Compound	Symmetry	Theory	Formation energy [eV/atom]
MgV2F12	R-3	ML-r²SCAN+U+rVV10	-3.00
Zr2Pd3Au3	No. 155	ML-r²SCAN	-0.65